crystal & symmetry & case & method & E_f [eV] \\
\hline
Bi11 La1 O42 Te4 W4 & P1, triclinic & neutral oxygen vacancy, O-rich & ML-r²SCAN+U & 1.45 \\
Mo3 Ta4 V1 & Pmmm, orthorhombic & neutral vanadium vacancy, V-rich & ML-r2SCAN & 2.66 \\
P2 Pd2 Tm1 & I4/mmm, tetragonal & neutral palladium vacancy, Pd-rich & ML-r2SCAN & 0.66 \\
Cr1 O4 Re1 & C2/m, monoclinic & neutral oxygen vacancy, O-rich & ML-r2SCAN & 4.69 \\
Au4 Ga2 Pr1 & I4/mmm, tetragonal & neutral gallium vacancy, Ga-rich & ML-r2SCAN & 0.51 \\
Fe3 N3 Ti1 & I41md, tetragonal & neutral iron vacancy, Fe-rich & ML-r2SCAN & 0.36 \\
Ba1 Ca2 N2 & I4/mmm, tetragonal & neutral barium vacancy, Ba-rich & ML-r2SCAN & 3.22 \\
Fe1 Si1 V1 & Pnma, orthorhombic & neutral silicon vacancy, Si-rich & ML-r2SCAN & 3.27 \\
NiHf(BO3)2 & R-3 & neutral O vacancy, O-rich & ML-r²SCAN+U & 6.95 \\
C1 Ca2 & Fm-3m, cubic & neutral calcium vacancy, Ca-rich & ML-r2SCAN & 1.88 \\
LaAgGa & Pnma & neutral Ag vacancy, Ag-rich & ML-r2SCAN & 1.03 \\
Ba2 Bi1 Lu1 O3 Zn1 & I-42d, tetragonal & neutral oxygen vacancy, O-rich & ML-r2SCAN & 6.16 \\
Sr2Nb14WO41 & P2/m & neutral Nb vacancy, Nb-rich & ML-r2SCAN & 9.90 \\
Ti6 Zn7 & R-3m, rhombohedral & neutral zinc vacancy, Zn-rich & ML-r2SCAN & 1.96 \\
Ag1 Mg3 Se4 & Pm-3m, cubic & neutral magnesium vacancy, Mg-rich & ML-r2SCAN & 3.74 \\
Tb2TiO5 & Pnma & neutral O vacancy, O-rich & ML-r2SCAN & 6.09 \\
PbSn2O6 & C2/m & neutral O vacancy, O-rich & ML-r2SCAN & 2.07 \\
cadmium titanium oxide (CdTiO3) & R-3, rhombohedral & neutral titanium vacancy, Ti-rich & ML-r2SCAN & 14.17 \\
Mg3CdS4 & Pmn21 & neutral S vacancy, S-rich & ML-r2SCAN & 3.81 \\
gallogermanate iodide sodalite (Na4Ga3Ge3O12I) & - & neutral gallium vacancy, Ga-rich & ML-r2SCAN & 9.77 \\
Ga1 Na1 Sb4 & Pnma, orthorhombic & neutral sodium vacancy, Na-rich & ML-r²SCAN+rVV10 & 1.68 \\
FeTeSe & P212121 & neutral Se vacancy, Se-rich & ML-r²SCAN+rVV10 & 2.02 \\
Co1 O4 Ti2 & I41/a, tetragonal & neutral oxygen vacancy, O-rich & ML-r²SCAN+U & 5.88 \\
N13 Pb1 Ti13 & P4/nmm, tetragonal & neutral nitrogen vacancy, N-rich & ML-r2SCAN & 1.89 \\